These calculated values have been blurred a little, so none is exact

{"compound": "GaAs", "system": "interstitial N atoms in the -1 charge state, zinc-blende", "method": "approximate r2SCAN", "activation energy for migration (in all three dimensions) [eV]": 1.78}
{"compound": "InGaZnO4", "space_group": "P2/m", "system": "tin atom occupying an indium site next to the zinc vacancy, an ordered alloy", "method": "approximate HSE06", "remark": "the host may rearrange around Sn_In–v_Zn(+1); Sn_In–v_Zn can rearrange into a lower defect; the host may rearrange around v_Zn(+1); a lower state of v_Zn(+1) may be missing", "binding energy (positive if they attract) (Fermi level at the valence band's top) [eV]": -1.42}